At the ML-r2SCAN+rVV10 level, 1L-HfS2 supported on Zn(0001) shows an unrelaxed W_sep of 0.47 J m-2.
At the ML-r2SCAN+rVV10 level, Fm-3m CoSi2(110) on P31c Si3N4(10-10) (remark: this method failed a lab check) shows a work of separation W_sep of 2.38 J m-2.
According to ML-r2SCAN meta-GGA, ZrInCuSe3 (Cmcm, orthorhombic) has a high-frequency dielectric constant of 13.8.
According to ML-r2SCAN meta-GGA, Sn4MnZr3Y8O24 (Cmm2, orthorhombic) (remark: without LO-TO splitting) has a highest phonon wavenumber at q = 0 (without LO–TO splitting) of 696 cm-1.
According to ML-HSE06 hybrid DFT, In2Ca5GeTe5Se4 (P-1, triclinic) has an estimated energy gap of 1.83 eV.
At the ML-HSE06 hybrid DFT level, HfNb(PO4)3 (R3c) shows an estimated energy gap of 4.70 eV.
At the ML-r2SCAN meta-GGA level, ZrIrZn2 (Cmcm) shows a plasma frequency of 4.24 eV.
At the ML-r2SCAN+rVV10 with HSE06 band edges level, CaNb2O6(100) on Bi2Sn2O7(110) shows a VBO (CaNb2O6 − Bi2Sn2O7) of -0.19 eV.
According to ML-r2SCAN meta-GGA, Hg2Ti6O3 (P-3m1, trigonal) has a bulk modulus K of 153 GPa.
According to ML-r2SCAN meta-GGA, amorphous BNH (atomic ratio B:N:H = 77:9:14, density 2.025 g/cm³) (remark: a learned potential made the glass) has a static dielectric constant of 11.3.
According to ML-r2SCAN meta-GGA, AlCuPt9RbAs2 (Amm2, orthorhombic) has an electron-phonon resistivity at 300 K of 35.6 uOhm cm.
According to ML-r2SCAN meta-GGA, Mg4Co3 (R-3m, rhombohedral) has an estimated energy gap of 0.00 eV.